Within ML-r2SCAN+rVV10, In(101) on Ga2O3(01−12) (corundum structure) (remark: this method failed a lab check) is found to have an adhesion work (no more than twice the surface energy of the metal) of 0.9 J/m2. Within ML-r2SCAN+rVV10, Ga(010) on W-ended W2B(001) (CuAl2 structure) (remark: this method failed a lab check) is found to have an adhesion work (no more than twice the surface energy of the metal) of 2.6 J/m2. Within ML-r2SCAN+rVV10, a Rh(001)/PdCoO2(01−11) stack (remark: this method failed a lab check) is found to have an adhesion work (no more than twice the surface energy of the metal) of 2.8 J/m2. a CuZn(110)/Hf-terminated SrHfO3(101) stack was studied in ML-r2SCAN+rVV10 (remark: this method failed a lab check), where its adhesion work (no more than twice the surface energy of the metal) equals 1.1 J/m2. Within ML-r2SCAN+rVV10, CuPd(110) on Li-ended LiAlO2(101) (γ-LiAlO2 structure) (remark: this method failed a lab check) is found to have an adhesion work (no more than twice the surface energy of the metal) of 0.8 J/m2. Within ML-r2SCAN+rVV10, Os(0001) on VSi2(0001) (C40 structure) (remark: this method failed a lab check) is found to have an adhesion work (no more than twice the surface energy of the metal) of 5 J/m2. Within ML-r2SCAN+rVV10, Ga(010) on ZnWO4(010) (wolframite structure) (remark: this method failed a lab check) is found to have an adhesion work (no more than twice the surface energy of the metal) of 0.7 J/m2. an AgMg(110)/Ti-terminated CaTiO3(010) stack was studied in ML-r2SCAN+rVV10 (remark: this method failed a lab check), where its adhesion work (no more than twice the surface energy of the metal) equals 1.2 J/m2. Within ML-r2SCAN+rVV10, Cd(0001) on LaAlO3(10−14) (rhombohedral perovskite structure) (remark: this method failed a lab check) is found to have an adhesion work (no more than twice the surface energy of the metal) of 0.6 J/m2. a Ga(010)/PbWO4(001) stack was studied in ML-r2SCAN+rVV10 (remark: this method failed a lab check), where its adhesion work (no more than twice the surface energy of the metal) equals 0.6 J/m2. Within ML-r2SCAN+rVV10, an Os(0001)/MgAl2O4(001) stack (remark: this method failed a lab check) is found to have an adhesion work (no more than twice the surface energy of the metal) of 0.9 J/m2. a Hf(0001)/LiAlO2(100) stack was studied in ML-r2SCAN+rVV10 (remark: this method failed a lab check), where its adhesion work (no more than twice the surface energy of the metal) equals 1.2 J/m2. Within ML-r2SCAN+rVV10, CuZn(110) on W2C(101) (ζ-Fe2N structure) (remark: this method failed a lab check) is found to have an adhesion work (no more than twice the surface energy of the metal) of 3.2 J/m2. a Pt(001)/CaZrO3(001) stack was studied in ML-r2SCAN+rVV10 (remark: this method failed a lab check), where its adhesion work (no more than twice the surface energy of the metal) equals 1.6 J/m2. Within ML-r2SCAN+rVV10, Pt(111) on HfC(001) (rock salt structure) (remark: this method failed a lab check) is found to have an adhesion work (no more than twice the surface energy of the metal) of 3.4 J/m2. a Bi(0001)/Sr-terminated SrHfO3(101) stack was studied in ML-r2SCAN+rVV10 (remark: this method failed a lab check), where its adhesion work (no more than twice the surface energy of the metal) equals 0.40 J/m2. Within ML-r2SCAN+rVV10, a Pt(111)/Pd2Si(0001) stack (remark: this method failed a lab check) is found to have an adhesion work (no more than twice the surface energy of the metal) of 3.6 J/m2. Within ML-r2SCAN+rVV10, an Ir(111)/C-terminated W2C(110) stack (remark: this method failed a lab check) is found to have an adhesion work (no more than twice the surface energy of the metal) of 3.9 J/m2. an Os(0001)/K-terminated KMgF3(001) stack was studied in ML-r2SCAN+rVV10 (remark: this method failed a lab check), where its adhesion work (no more than twice the surface energy of the metal) equals 0.35 J/m2. a Zn(0001)/Zr-terminated Zr2SnC(0001) stack was studied in ML-r2SCAN+rVV10 (remark: this method failed a lab check), where its adhesion work (no more than twice the surface energy of the metal) equals 1.1 J/m2. a Cr(110)/YF3(010) stack was studied in ML-r2SCAN+rVV10 (remark: this method failed a lab check), where its adhesion work (no more than twice the surface energy of the metal) equals 0.7 J/m2. Within ML-r2SCAN+rVV10, a W(110)/Mo-terminated Mo3Si(001) stack (remark: this method failed a lab check) is found to have an adhesion work (no more than twice the surface energy of the metal) of 4.7 J/m2. Within ML-r2SCAN+rVV10, Sr(111) on TaB(111) (CrB structure) (remark: this method failed a lab check) is found to have an adhesion work (no more than twice the surface energy of the metal) of 0.9 J/m2. a Ni(001)/Ta-terminated Ta2B(001) stack was studied in ML-r2SCAN+rVV10 (remark: this method failed a lab check), where its adhesion work (no more than twice the surface energy of the metal) equals 6 J/m2.